Surrogate-model predictions:

ML-r²SCAN+rVV10 predicts that tetragonal Ti2NbPd in P4/mmm has a ρ_0λ product of 9.3 ×10⁻¹⁶ Ω m².
ML-r²SCAN gives orthorhombic Sr7Al2Ge3PtAu4 in Amm2 a ρ_0λ product of 30.6 ×10⁻¹⁶ Ω m².
ML-r²SCAN+rVV10 gives Sn2Pt4Se11 in Cmcm a ρ_0λ product of 126 ×10⁻¹⁶ Ω m².
ML-r²SCAN predicts that orthorhombic HfCr2 in Cmcm has a ρ_0λ product of 23.5 ×10⁻¹⁶ Ω m².
ML-r²SCAN gives ScAuGa4 in Cmcm a ρ_0λ product of 17.9 ×10⁻¹⁶ Ω m².
ML-r²SCAN gives CaMg2Ag3 in Cmcm a ρ_0λ product of 15.3 ×10⁻¹⁶ Ω m².
ML-r²SCAN gives orthorhombic GaRh2Si in Cmcm a ρ_0λ product of 14.2 ×10⁻¹⁶ Ω m².
ML-r²SCAN predicts that Hf2CoSi2 in P4/mbm has a ρ_0λ product of 40.9 ×10⁻¹⁶ Ω m².
ML-r²SCAN gives monoclinic LaZn3In2 in C2/m a ρ_0λ product of 26.8 ×10⁻¹⁶ Ω m².
ML-r²SCAN predicts that tetragonal SrLa2Al2 in P4/mbm has a ρ_0λ product of 28.2 ×10⁻¹⁶ Ω m².
ML-r²SCAN+rVV10 predicts that B1 cerium(III) nitride has a ρ_0λ product of 15.1 ×10⁻¹⁶ Ω m².
ML-r²SCAN gives orthorhombic Ti3NbSn2 in Cmmm a ρ_0λ product of 21.7 ×10⁻¹⁶ Ω m².
ML-r²SCAN predicts that hexagonal Ti7Ni3 in P6_3mc has a ρ_0λ product of 34.1 ×10⁻¹⁶ Ω m².
ML-r²SCAN gives Ba2Sr2ZnCo2 in P6/mmm a ρ_0λ product of 51.8 ×10⁻¹⁶ Ω m².
ML-r²SCAN predicts that monoclinic AuInP2 in C2/m has a ρ_0λ product of 18.6 ×10⁻¹⁶ Ω m².
ML-r²SCAN predicts that monoclinic V2Ta4C3P3 in C2/c has a ρ_0λ product of 16.0 ×10⁻¹⁶ Ω m².
ML-r²SCAN predicts that orthorhombic Al2MgCu2 in Immm has a ρ_0λ product of 11.3 ×10⁻¹⁶ Ω m².
ML-r²SCAN gives monoclinic Hf5Ga6Al in C2/m a ρ_0λ product of 18.4 ×10⁻¹⁶ Ω m².
ML-r²SCAN gives hexagonal Ti4SbP2S in P-6m2 a ρ_0λ product of 18.8 ×10⁻¹⁶ Ω m².
ML-r²SCAN gives orthorhombic Pd5Ir6Ni in Cmmm a ρ_0λ product of 7.4 ×10⁻¹⁶ Ω m².
ML-r²SCAN gives orthorhombic Sr3Ti3In8 in Immm a ρ_0λ product of 44.8 ×10⁻¹⁶ Ω m².
ML-r²SCAN+rVV10 gives cubic ThZn in Pm-3m a ρ_0λ product of 11.7 ×10⁻¹⁶ Ω m².
ML-r²SCAN gives tetragonal SrNiIrC2 in I-4m2 a ρ_0λ product of 16.2 ×10⁻¹⁶ Ω m².
ML-r²SCAN gives Ca3Pt2Ag in Cmmm a ρ_0λ product of 19.3 ×10⁻¹⁶ Ω m².
ML-r²SCAN gives MnFe2Al2 in I4/mmm a ρ_0λ product of 13.9 ×10⁻¹⁶ Ω m².
ML-r²SCAN predicts that tetragonal SrRuGa6 in P4/mmm has a ρ_0λ product of 14.3 ×10⁻¹⁶ Ω m².
ML-r²SCAN gives tetragonal LaPtGa2Al4 in P4/mmm a ρ_0λ product of 23.3 ×10⁻¹⁶ Ω m².
ML-r²SCAN gives tetragonal Y2NbPt9 in P4/mmm a ρ_0λ product of 26.1 ×10⁻¹⁶ Ω m².
ML-r²SCAN predicts that rhombohedral Ir7Be4Si3 in R-3m has a ρ_0λ product of 17.7 ×10⁻¹⁶ Ω m².
ML-r²SCAN+rVV10 gives hexagonal Mg4Rh2PdZn in P-6m2 a ρ_0λ product of 12.4 ×10⁻¹⁶ Ω m².
ML-r²SCAN predicts that tetragonal CaZnGa2Mn in P4/mmm has a ρ_0λ product of 22.2 ×10⁻¹⁶ Ω m².
ML-r²SCAN gives hexagonal Zr2Ta3Ag in P6_3/mmc a ρ_0λ product of 15.0 ×10⁻¹⁶ Ω m².